Properties predicted by machine learning for real and hypothetical materials (not simulated directly)

When Ag3Sn/amorphous ZrO2 is calculated with ML-r²SCAN (remark: a learned potential made the glass), the work of separation W_sep without relaxation is 0.45 J/m2.
We ran ML-r²SCAN on Zr3Mo/amorphous HfSiO4 (remark: a learned potential made the glass) and found that its work of separation W_sep without relaxation is 2.71 J/m2.
We ran ML-r²SCAN on Fe3V on amorphous ZrO2 with 2 O/nm² between them (remark: a learned potential made the glass) and found that its work of separation W_sep without relaxation is 3.12 J/m2.
When crystalline Pt3Nb/amorphous Al2O3 is calculated with ML-r²SCAN (remark: a learned potential made the glass), the work of separation W_sep without relaxation is 2.46 J/m2.
We ran ML-r²SCAN on crystalline Tl3SbN4/amorphous ZrO2, with 2 O/nm² at the interface (remark: a learned potential made the glass) and found that its work of separation W_sep without relaxation is 2.14 J/m2.
When TiPd/amorphous ZrO2 is calculated with ML-r²SCAN (remark: a learned potential made the glass), the work of separation W_sep without relaxation is 3.29 J/m2.
We ran ML-r²SCAN on La3Si/amorphous ZrO2 (remark: a learned potential made the glass) and found that its work of separation W_sep without relaxation is 3.73 J/m2.
When Mn3Zn/amorphous HfSiO4 is calculated with ML-r²SCAN (remark: a learned potential made the glass), the work of separation W_sep without relaxation is 0.79 J/m2.
When Zr/amorphous Al2O3 is calculated with ML-r²SCAN (remark: a learned potential made the glass), the work of separation W_sep without relaxation is 3.53 J/m2.
We ran ML-r²SCAN on BeIn/amorphous HfO2 (remark: a learned potential made the glass) and found that its work of separation W_sep without relaxation is 1.96 J/m2.
When largely disordered AlCu/amorphous ZrO2, with 2 O/nm² at the interface is calculated with ML-r²SCAN (remark: a learned potential made the glass), the work of separation W_sep without relaxation is 3.06 J/m2.
We ran ML-r²SCAN on crystalline W3Ru/amorphous Al2O3, with 2 O/nm² at the interface (remark: a learned potential made the glass) and found that its work of separation W_sep without relaxation is 2.26 J/m2.
When AuMo/amorphous SiO2 is calculated with ML-r²SCAN (remark: a learned potential made the glass), the work of separation W_sep without relaxation is 0.20 J/m2.
When Co3Fe/amorphous ZrO2, with 2 O/nm² at the interface is calculated with ML-r²SCAN (remark: a learned potential made the glass), the work of separation W_sep without relaxation is 2.41 J/m2.
When crystalline PtTa/amorphous HfO2, with 2 O/nm² at the interface is calculated with ML-r²SCAN (remark: a learned potential made the glass), the work of separation W_sep without relaxation is 3.65 J/m2.
When RuSb/amorphous ZrO2 is calculated with ML-r²SCAN (remark: a learned potential made the glass), the work of separation W_sep without relaxation is 0.19 J/m2.
We ran ML-r²SCAN on crystalline W3Ir/amorphous ZrO2 (remark: a learned potential made the glass) and found that its work of separation W_sep without relaxation is 3.26 J/m2.
We ran ML-r²SCAN on crystalline Al/amorphous ZrO2, with 4.5 O/nm² at the interface (remark: a learned potential made the glass) and found that its work of separation W_sep without relaxation is 3.33 J/m2.
We ran ML-r²SCAN on IrRh on amorphous SiO2 (remark: a learned potential made the glass) and found that its work of separation W_sep without relaxation is 0.56 J/m2.
We ran ML-r²SCAN on Ni3Cu/amorphous Al2O3 (remark: a learned potential made the glass) and found that its work of separation W_sep without relaxation is 1.44 J/m2.
We ran ML-r²SCAN on crystalline W3TiN4/amorphous HfO2 (remark: a learned potential made the glass) and found that its work of separation W_sep without relaxation is 2.39 J/m2.
When Mo3Rh/amorphous SiO2 is calculated with ML-r²SCAN (remark: a learned potential made the glass), the work of separation W_sep without relaxation is 1.42 J/m2.
We ran ML-r²SCAN on crystalline Ti3Ta on amorphous ZrO2 with 4.5 O/nm² between them (remark: a learned potential made the glass) and found that its work of separation W_sep without relaxation is 4.24 J/m2.
We ran ML-r²SCAN on La3Ir/amorphous SiO2 (remark: a learned potential made the glass) and found that its work of separation W_sep without relaxation is 2.54 J/m2.
We ran ML-r²SCAN on Tl3Ni on amorphous Al2O3 (remark: a learned potential made the glass) and found that its work of separation W_sep without relaxation is 0.28 J/m2.
When crystalline HfMg/amorphous Al2O3 is calculated with ML-r²SCAN (remark: a learned potential made the glass), the work of separation W_sep without relaxation is 3.16 J/m2.
We ran ML-r²SCAN on crystalline Hf3WC4/amorphous Al2O3, with 4.5 O/nm² at the interface (remark: a learned potential made the glass) and found that its work of separation W_sep without relaxation is 2.74 J/m2.
We ran ML-r²SCAN on Au3Be/amorphous SiO2 (remark: a learned potential made the glass) and found that its work of separation W_sep without relaxation is 0.49 J/m2.
When Y3Pt/amorphous HfSiO4, with 7 O/nm² at the interface is calculated with ML-r²SCAN (remark: a learned potential made the glass), the work of separation W_sep without relaxation is 2.65 J/m2.
When Sr3Sc/amorphous ZrO2 is calculated with ML-r²SCAN (remark: a learned potential made the glass), the work of separation W_sep without relaxation is 3.54 J/m2.
We ran ML-r²SCAN on crystalline Ta3MoN4/amorphous ZrO2 (remark: a learned potential made the glass) and found that its work of separation W_sep without relaxation is 1.45 J/m2.
When largely disordered NbCd on amorphous ZrO2 is calculated with ML-r²SCAN (remark: a learned potential made the glass), the work of separation W_sep without relaxation is 2.20 J/m2.